Machine-learning estimates, not calculations

estimated HSE run on alpha-aluminum oxide, nearest-neighbor Zr_Al–P_Al pair finished: binding energy (positive if they attract) (P_Al(-2) + Zr_Al(+1) → P_Al–Zr_Al(-1)) = 2.36 eV
ML-HSE run on IGZO (space group P2/m), nearest-neighbor Sc_Ga–P_Zn pair, an ordered alloy finished: binding energy (positive if they attract) (P_Zn(+3) + Sc_Ga(0) → P_Zn–Sc_Ga(+3)) = 0.14 eV
estimated HSE run on 4H-silicon carbide, nearest-neighbor Fe_i–C_i pair finished: binding energy (positive if they attract) (C_i(-1) + Fe_i(0) → C_i–Fe_i(-1)) = 2.07 eV
ML-predicted HSE run on zinc-blende gallium(III) phosphide (space group F-43m), nearest-neighbor H_i–In_Ga pair finished: binding energy (positive if they attract) (In_Ga(0) + H_i(+1) → In_Ga–H_i(+1)) = 0.09 eV
ML-HSE run on diamond cubic silicon, nearest-neighbor Ni_i–Ag_Si pair finished: binding energy (positive if they attract) (Ag_Si(-1) + Ni_i(0) → Ag_Si–Ni_i(-1)) = 0.9 eV
surrogate HSE run on hafnia (space group Pca21), nearest-neighbor F_i–Y_Hf pair finished: binding energy (positive if they attract) (Fermi level at the conduction band's bottom) = 0.23 eV
ML-estimated HSE run on rhombohedral perovskite LAO, nearest-neighbor V_O–Nb_Al pair finished: binding energy (positive if they attract) (Nb_Al(0) + v_O(0) → Nb_Al–v_O(0)) = 0.82 eV
ML-predicted HSE run on wurtzite gallium(III) nitride, nearest-neighbor Co_i–Sb_Ga pair finished: binding energy (positive if they attract) (Fermi level at the valence band's top) = -2.02 eV
ML-predicted HSE run on cubic diamond (carbon), nearest-neighbor Co_i–Li_C pair finished: binding energy (positive if they attract) (between neutral defects) = 6.03 eV
estimated HSE run on 2H-molybdenum disulphide (space group P63/mmc), nearest-neighbor Cu_Mo–C_Mo pair finished: binding energy (positive if they attract) (C_Mo(0) + Cu_Mo(-1) → C_Mo–Cu_Mo(-1)) = 0.87 eV
estimated HSE run on baddeleyite (zirconium dioxide), nearest-neighbor W_Zr–Sc_Zr pair finished: binding energy (positive if they attract) (Sc_Zr(-1) + W_Zr(-1) → Sc_Zr–W_Zr(-2)) = -0.13 eV
ML-HSE run on zinc-blende InP (space group F-43m), Be on In's site next to F on P's site finished: binding energy (positive if they attract) (Be_In(-1) + F_P(+2) → Be_In–F_P(+1)) = 1.13 eV